Approximate values: calculated results with some random noise added.

Q: What is the approximate HSE06 Eb for p-type limit, EF = Ev (positive if bound) for the F_i-N_Ge associate in germanium-I? A: about 1.28 eV.
The approximate PBE0 result for the charge-state transition level (-/2-) referenced to the VBM of the Zr_Hf-Si_Hf associate in baddeleyite-type hafnium dioxide (remark: some electrons of Si_Hf–Zr_Hf(-2) may be the host's own) is about 4.80 eV.
At the approximate PBE0 level, the Eb for B_Si^{+} + V_N^{+} ⇌ (B_Si-V_N)^{2+} (positive if bound) for B on Si's site next to a vacancy of N in Si2N2O (Cmc21) (remark: B_Si–v_N(+2) can rearrange into a lower defect; B_Si–v_N can rearrange into a lower defect; v_N can rearrange into a lower defect) is about 3.93 eV.
System: As incorporated on Ge or Si sites at the boundary between the Si0.75Ge0.25 layer and the underlying Si(001) (incorporated dose: 1.69x10^14 at/cm2) (remark: the alloy is an ordered stand-in); functional: approximate HSE06; interfacial segregation energy (Si bulk reference): about -0.07 eV.
Within approximate r2SCAN, the metastable charge-state transition level (+/0) referenced to the VBM for V_O in quartz (silicon dioxide) (P3221, No. 154) comes to 1.00 eV.
